Estimates, from a fitted model

Worth remembering: Mo2BaNa2O8 has an ML-estimated highest zone-center phonon frequency of 910 wavenumbers.

Worth remembering: CrCuSr2O6 has an ML-estimated highest zone-center phonon frequency of 790 wavenumbers.

Worth remembering: ZnCa2As2 has an ML-estimated highest zone-center phonon frequency of 250 wavenumbers.

Worth remembering: Er3O13PdV3 has an ML-estimated highest zone-center phonon frequency of 910 wavenumbers.